Surrogate-model predictions

I4/m Nb5Te4(110) on P63/mmc Cd(10-11); surrogate r²SCAN+rVV10; work of interfacial separation 0.89 J/m²
trigonal Ti$_{2}$O (0001) on monoclinic HfZrO$_{4}$ (001) [ferroelectric hafnia (100)]; surrogate r²SCAN+rVV10 (remark: this method failed a lab check: work of separation); work of interfacial separation 3.62 J/m²
hexagonal Co (10$\bar{1}$0) on cubic Yb (111); surrogate r²SCAN+rVV10; work of interfacial separation 2.86 J/m²
hexagonal KSnAs (10$\bar{1}$0) on tetragonal BaTiO$_{3}$ (100); surrogate r²SCAN+rVV10; work of interfacial separation 0.95 J/m²
Pnnm Pd2B(010) on Pnma NaMgF3(010); surrogate r²SCAN+rVV10 (remark: this method failed a lab check: work of separation); work of interfacial separation 0.54 J/m²
Fm-3m Ir2P(100) on Pm-3m SrTiO3(100); surrogate r²SCAN+rVV10 (remark: this method failed a lab check: work of separation); work of interfacial separation 3.48 J/m²
orthorhombic ZrGe$_{2}$ (021) on hexagonal PdTe (10$\bar{1}$0); surrogate r²SCAN+rVV10; work of interfacial separation 1.35 J/m²
P6/mmm NdGa2(0001) on P-3m1 PdTe2(0001); surrogate r²SCAN+rVV10; work of interfacial separation 2.59 J/m²
cubic CdSe (110) on orthorhombic OsAs$_{2}$ (010); surrogate r²SCAN+rVV10; work of interfacial separation 0.65 J/m²
cubic ScB$_{12}$ (111) on trigonal CaMg$_{2}$Sb$_{2}$ (0001); surrogate r²SCAN+rVV10 (remark: this method failed a lab check: work of separation); work of interfacial separation 1.77 J/m²
bcc Nb (100) on hexagonal Pm (0001); surrogate r²SCAN+rVV10; work of interfacial separation 2.9 J/m²
cubic RuAl (100) on tetragonal Sn (101); surrogate r²SCAN+rVV10; work of interfacial separation 4.04 J/m²
Fd-3m LiZn(111) on Pnma IrSi(010); surrogate r²SCAN+rVV10; work of interfacial separation 2.5 J/m²
cubic Sc$_{3}$InN (110) on 2H-AgAlO$_{2}$ (10$\bar{1}$0); surrogate r²SCAN+rVV10 (remark: this method failed a lab check: work of separation); work of interfacial separation 2.73 J/m²
tetragonal HfO$_{2}$ (100) on hexagonal GaN (11$\bar{2}$0); surrogate r²SCAN+rVV10; work of interfacial separation 1.64 J/m²
hexagonal InGaO$_{3}$ (10$\bar{1}$2) on cubic YNiBi (100); surrogate r²SCAN+rVV10; work of interfacial separation 2.19 J/m²